Rough figures, taken from calculations and perturbed at random

formula, symmetry, case, functional, result
monoclinic HfO2, P2_1/c, (N_{i}–N_{i}) defect complex, approximate HSE, (2-/-) level relative to the valence band maximum 3.41 eV
3C-SiC, F-43m, B on C's site, approximate HSE, acceptor ionization energy (-/0) 0.81 eV